Surrogate-model predictions

Within surrogate r2SCAN+rVV10, Pd20Te7(11-20) on a La2BiO2(101) substrate is found to have a work per unit area to separate the interface into two free surfaces of 1.49 J/m^2.

Within surrogate r2SCAN+rVV10, NiB(010) on a polar orthorhombic ZrO2(110) substrate (remark: this method failed a lab check: work of separation) is found to have a work per unit area to separate the interface into two free surfaces of 1.17 J/m^2.

Zr2InN(0001) on a Cu2CdSnS4(001) substrate was studied in surrogate r2SCAN+rVV10 (remark: this method failed a lab check: work of separation), where its work per unit area to separate the interface into two free surfaces equals 3.37 J/m^2.

Within surrogate r2SCAN+rVV10, Fdd2 Au2O3(110) on F-43m CdS(110) is found to have a work per unit area to separate the interface into two free surfaces of 2.17 J/m^2.

Within surrogate r2SCAN+rVV10, Cd(0001) on top of Bi2O3(010) (remark: this method failed a lab check: a work of adhesion's change between two substrates) is found to have a reversible work per unit area to separate the interface into two free surfaces of 0.47 J/m^2.

CsPbCl3(110) on a SnO2(100) substrate was studied in surrogate r2SCAN+rVV10, where its work per unit area to separate the interface into two free surfaces equals 0.65 J/m^2.

I4/mcm Mo5Si3(100) on Fm-3m NaI(100) was studied in surrogate r2SCAN+rVV10 (remark: this method failed a lab check: work of separation), where its work per unit area to separate the interface into two free surfaces equals 0.74 J/m^2.

Within surrogate r2SCAN+rVV10, Ir2Si(100) on a NiAs(10-10) substrate is found to have a work per unit area to separate the interface into two free surfaces of 3.14 J/m^2.

ScTe(10-10) on a hexagonal CdS(10-10) substrate was studied in surrogate r2SCAN+rVV10 (remark: this method failed a lab check: work of separation), where its work per unit area to separate the interface into two free surfaces equals 0.62 J/m^2.

Within surrogate r2SCAN+rVV10, P63/mmc La(0001) on P-3m1 PtTe2(0001) is found to have a work per unit area to separate the interface into two free surfaces of 1.92 J/m^2.

Y(0001) on top of AlF3(10−10) was studied in surrogate r2SCAN+rVV10 (remark: this method failed a lab check: a work of adhesion's change between two substrates), where its reversible work per unit area to separate the interface into two free surfaces equals 1.83 J/m^2.

Ni(111) on a NaNO3(0001) substrate was studied in surrogate r2SCAN+rVV10 (remark: this method failed a lab check: work of separation), where its work per unit area to separate the interface into two free surfaces equals 1.42 J/m^2.

YB12(111) on a LaPt2(111) substrate was studied in surrogate r2SCAN+rVV10, where its work per unit area to separate the interface into two free surfaces equals 4.36 J/m^2.

Within surrogate r2SCAN+rVV10, Ce(111) on top of Ti-terminated Ti2SC(0001) (remark: this method has passed no lab check, and failed one on pairs that react) is found to have a reversible work per unit area to separate the interface into two free surfaces of 2.9 J/m^2.

Within surrogate r2SCAN+rVV10, LaSn3(100) on a Cu(100) substrate is found to have a work per unit area to separate the interface into two free surfaces of 2.25 J/m^2.

Within surrogate r2SCAN+rVV10, Re(0001) on top of Cu2O(111) (remark: this method failed a lab check: a work of adhesion's change between two substrates) is found to have a reversible work per unit area to separate the interface into two free surfaces of 2.89 J/m^2.

I4/mmm Hf3Te2(001) on P4/mmm FePt(100) was studied in surrogate r2SCAN+rVV10, where its work per unit area to separate the interface into two free surfaces equals 1.44 J/m^2.

Within surrogate r2SCAN+rVV10, Ni(111) on SrO(110) (rock salt structure) (remark: this method failed a lab check: a work of adhesion's change between two substrates) is found to have a reversible work per unit area to separate the interface into two free surfaces of 1.68 J/m^2.

Within surrogate r2SCAN+rVV10, Ag3PO4(100) on a BaO2(001) substrate is found to have a work per unit area to separate the interface into two free surfaces of 0.64 J/m^2.

Within surrogate r2SCAN+rVV10, La2O2Te(101) on a Mg3Sb2(01-11) substrate is found to have a work per unit area to separate the interface into two free surfaces of 0.39 J/m^2.

Pm-3m SmRh(100) on I4/m Ta4N5(100) was studied in surrogate r2SCAN+rVV10, where its work per unit area to separate the interface into two free surfaces equals 3.56 J/m^2.

Within surrogate r2SCAN+rVV10, Fe3Al2Si4(010) on a RbGeI3(110) substrate (remark: this method failed a lab check: work of separation) is found to have a work per unit area to separate the interface into two free surfaces of 1.17 J/m^2.

Within surrogate r2SCAN+rVV10, Ti5Al2C3(0001) on a Ti(10-11) substrate is found to have a work per unit area to separate the interface into two free surfaces of 4.24 J/m^2.

Within surrogate r2SCAN+rVV10, R-3m LiPb(10-11) on C2/c LiTa3O8(110) (remark: this method failed a lab check: work of separation) is found to have a work per unit area to separate the interface into two free surfaces of 1.07 J/m^2.

PbBr2(001) on a cubic HfO2(111) substrate was studied in surrogate r2SCAN+rVV10, where its work per unit area to separate the interface into two free surfaces equals 0.37 J/m^2.

Within surrogate r2SCAN+rVV10, SrSn(010) on a TiO2(110) [P42/mnm] substrate (remark: this method failed a lab check: work of separation) is found to have a work per unit area to separate the interface into two free surfaces of 1.14 J/m^2.

Within surrogate r2SCAN+rVV10, NbRh3(100) on an AlO2H(100) substrate (remark: this method failed a lab check: work of separation) is found to have a work per unit area to separate the interface into two free surfaces of 0.73 J/m^2.

Within surrogate r2SCAN+rVV10, Ti3B4(001) on a BaAgSb(10-12) substrate (remark: this method failed a lab check: work of separation) is found to have a work per unit area to separate the interface into two free surfaces of 1.57 J/m^2.

BaSiO3(001) on a ZnF2(101) substrate was studied in surrogate r2SCAN+rVV10, where its work per unit area to separate the interface into two free surfaces equals 1.11 J/m^2.

Within surrogate r2SCAN+rVV10, body-centered cubic W(100) on a ScNbO4(010) substrate (remark: this method failed a lab check: work of separation) is found to have a work per unit area to separate the interface into two free surfaces of 2.3 J/m^2.

Within surrogate r2SCAN+rVV10, ZrS(001) on a Ba2ZrS4(001) substrate (remark: this method failed a lab check: work of separation) is found to have a work per unit area to separate the interface into two free surfaces of 0.63 J/m^2.

Mg(0001) on top of PtSi(111) was studied in surrogate r2SCAN+rVV10 (remark: this method has passed no lab check, and failed one on pairs that react), where its reversible work per unit area to separate the interface into two free surfaces equals 2.17 J/m^2.